Estimates from a network trained on simulations for materials that may not exist.

1. Ca2PdGa2 (P4/mbm): ML-r²SCAN ε″ (interband, 0.75 eV) 36.3